Machine-learning estimates, not calculations

| Formula | Symmetry | Case | Method | Result |
|---|---|---|---|---|
| β-Ga2O3 | - | one Cl atom in place of a host O atom next to the Mn-on-Ga substitution | ML-estimated HSE06 | binding energy (positive if they attract) (Cl_O(+1) + Mn_Ga(-1) → Cl_O–Mn_Ga(0)) 0.62 eV |
| GaAs | F-43m | interstitial Ta diffusion, zinc-blende, charge +1 | ML-estimated r2SCAN | migration barrier 1.58 eV |